Wherever a method is named below, the value is a machine-learned estimate of what it would give, not a calculation or measurement. Some random noise has been added.

In surrogate HSE06, the binding energy (positive if they attract) (between neutral defects) associated with Ti on Zn's site next to interstitial Pt in wurtzite ZnO (P63mc) is about 1.34 eV.
If surrogate HSE06 is used for an interstitial Li atom attached to a monovacancy with three Al substituted in its first shell in α-germanium, the resulting trapping energy (energy released when the neutral cluster binds one more neutral interstitial) is about 0.9 eV.
The value we adopt for the surrogate HSE06 overall binding energy of the Bi2V cluster in diamond cubic Si (remark: all defects neutral) is 3.78 eV.
If you need the segregation energy (best interface site versus semiconductor bulk, negative values favour pile-up) for interstitial H at the buried interface of TiSi2-covered Ge(111) (remark: an idealized interface), surrogate r2SCAN gives about -1.0 eV.
Within the surrogate HSE06 approximation, the neutral-interstitial binding energy for diamond cubic elemental silicon containing a single Sc interstitial attached to the dopant-decorated vacancy Te2V takes the value 2.39 eV.
For reference, the surrogate HSE06 binding energy (positive if they attract) (between neutral defects) for a nearest-neighbor Li_Si–C_i pair in diamond cubic Si is 3.9 eV.
Checked the surrogate HSE06 binding energy Eb (positive if bound) for neutral pair from neutral constituents for Ag on Ge's site next to vanadium on Ge's site in diamond-cubic Ge (Fd-3m) and got 0.73 eV.
Note that the surrogate HSE06 pairing energy (neutral defects, positive = bound) for the fluorine–silver complex (F_Se–Agᵢ) in ZnSe is 1.1 eV.
